These calculated values have been blurred a little, so none is exact.

We consider cubic cesium lead bromide (110) covered by InGaAs₂(112) [zincblende (110)], for which the approximate r2SCAN+rVV10 with HSE06 band edges conduction-band edge of InGaAs₂ above that of CsPbBr₃ is -0.1 eV.
Our approximate r2SCAN+rVV10 with HSE06 band edges estimate of the conduction-band edge of MgS above that of ZrO₂ for cubic zirconia(111) covered by magnesium sulfide (100) is about 0.8 eV.
If you need the conduction-band edge of Zr₃GeO₈ above that of TmNiSb for TmNiSb(110) covered by Zr₃GeO₈(101) (remark: 4f levels left out), approximate r2SCAN+rVV10 with HSE06 band edges gives 1.51 eV.
The approximate r2SCAN+rVV10 with HSE06 band edges functional places the conduction-band edge of AgAlSe₂ above that of La₂SiO₅ for I-42d AgAlSe2(103) on P21/c La2SiO5(010) at -2.34 eV.
In this work, the conduction-band edge of SrTiO₃ above that of ZrS₃ for Pm-3m SrTiO3(100) on P21/m ZrS3(001) at the approximate r2SCAN+rVV10 with HSE06 band edges level is 2.4 eV.
The short answer is that the approximate r2SCAN+rVV10 with HSE06 band edges conduction-band edge of LaLuO₃ above that of PbS for lead sulfide (110) covered by lanthanum lutetium oxide (001) is 3.96 eV.
The value we adopt for the approximate r2SCAN+rVV10 with HSE06 band edges conduction-band edge of Sc₄C₃ above that of HfZrO₄ of triclinic HZO(001) [baddeleyite (001)] covered by Sc₄C₃(100) is about -0.73 eV.
In the approximate r2SCAN+rVV10 with HSE06 band edges description of barium fluoride (111) covered by Ga₂AsP(100) [zincblende (110)], the conduction-band edge of Ga₂AsP above that of BaF₂ is -1.65 eV.
